Li$_{2}$BGeO$_{3}$N (space group Pmn2$_{1}$, No. 31)
functional: ML-HSE06 hybrid DFT
net magnetic moment: 0.000 μB/atom

Ti2Sc2V (space group P42/mnm)
functional: ML-r²SCAN+rVV10
net magnetic moment: 0.001 μB/atom

NaGa$_{2}$HfSiN$_{5}$ (space group Pm, No. 6)
functional: ML-r2SCAN meta-GGA
net magnetic moment: 0.000 μB/atom

K$_{2}$SrMg$_{2}$SiTe$_{2}$ (space group R$\bar{3}$m, No. 166)
functional: ML-r2SCAN meta-GGA
net magnetic moment: 0.000 μB/atom